- Nb₃Pt(110)/CaH₂(100) interface: ML-r2SCAN+rVV10 (remark: this method failed a lab check) work of separation 2.2 J/m²
- Pt(100)/YRh₂(100) interface: ML-r2SCAN+rVV10 (remark: this method failed a lab check) work of separation 4.7 J/m²
- HoHg(100)/BaTe(100) interface: ML-r2SCAN+rVV10 (remark: this method failed a lab check) work of separation 1.0 J/m²
- Nb₆C₅(110)/Si(100) interface: ML-r2SCAN+rVV10 (remark: this method failed a lab check) work of separation 3.2 J/m²